We used a machine-learned model to estimate what the named method would give for every value below; these are not calculations or measurements. Some random noise has been added.

If you need the relaxed separation work for the In(101)/ScPO4(100) (zircon structure) stack with an amount of Cl equivalent to 0.92 ML between the layers (remark: not checked against measurements), ML-estimated r2SCAN gives 0.2 J/m2.
The ML-estimated r2SCAN separation energy per unit area (after relaxation, impurity kept on the side that minimizes the energy) for Ag(111) bonded to rutile-type TiO2(110) with Ti impurities at 4.4e14 cm⁻² in between (remark: not checked against measurements) is about 0.9 J/m2.
Checked the ML-estimated r2SCAN+rVV10 relaxed work of separation (cost per unit area of detaching the film, with the impurity on the more favourable face) for a film of AgMg(110) on rutile-type IrO2(100) with S impurities at 5.9e14 cm⁻² at the interface (remark: this method has passed no lab check, and failed one on pairs that react) and got 2.5 J/m².
The entry for Mo(110) on rhombohedral perovskite-type LaAlO3(10-14) with an amount of O equivalent to 2/3 ML between them (remark: not checked against measurements) records the ML-estimated r2SCAN work of adhesion (energy per area to part the interface into relaxed surfaces, leaving the impurity where the energy is lower) as 1.35 J/m2.
Next is RuAl(110) on W-ended WC(0001) (tungsten carbide structure) with 13.0 atoms/nm² of B between them (remark: this method has passed no lab check, and failed one on pairs that react), where ML-estimated r2SCAN+rVV10 puts the interfacial work of separation (both surfaces relaxed, impurity retained by the one that binds it more strongly) at 4.6 J/m².
ML-estimated r2SCAN+rVV10 predicts the relaxed film-substrate work of separation for Cu(001) bonded to Sr-ended SrMoO3(001) (cubic perovskite structure) with Cl at a coverage of 1/4 ML in between (remark: this method has passed no lab check, and failed one on pairs that react) to be 0.5 J/m2.
We consider ζ-Fe2N-type Mo2C(101) coated with Mo(110), with H at 5.9 atoms per nm² at the boundary (remark: not checked against measurements), for which the ML-estimated r2SCAN relaxed adhesion energy (work per area to split the interface, minimized over which surface keeps the impurity) is 3.28 J/m2.
Checked the ML-estimated r2SCAN+rVV10 relaxed interfacial work of separation for the In(101)/TaN-ended Ta2N(11-21) (ε-Fe2N structure) interface with O at a dose of 9.8e14 cm^-2 (remark: this method has passed no lab check, and failed one on pairs that react) and got 0.81 J/m².
For the work of adhesion (energy per area to part the interface into relaxed surfaces, leaving the impurity where the energy is lower) of the W(110)/FeSi-type RhSi(001) stack with B impurities at 1.3e15 cm⁻² between the layers (remark: this method has passed no lab check, and failed one on pairs that react), ML-estimated r2SCAN+rVV10 yields about 2.9 J/m2.
For a system consisting of the Sn(100)/lithium niobate-type LiTaO3(10-10) stack with 7.8 atoms/nm² of B between the layers (remark: this method failed a lab check: a work of adhesion's change between two substrates), the ML-estimated r2SCAN+rVV10 relaxed interfacial work of separation is about 0.85 J/m².
For reference, the ML-estimated r2SCAN+rVV10 relaxed work of separation (impurity left on the energetically preferred surface) for wurtzite-type ZnO(10-10) covered first with 1.2e15 atoms/cm² of H and then with Pd(001) (remark: this method failed a lab check: a work of adhesion's change between two substrates) is 1.4 J/m2.
System: Pb(001)/molybdenum disilicide-type WSi2(110) with 14.1 F atoms per square nanometre between film and substrate (remark: this method has passed no lab check, and failed one on pairs that react); functional: ML-estimated r2SCAN+rVV10; relaxed interfacial work of separation: 1.30 J/m2.
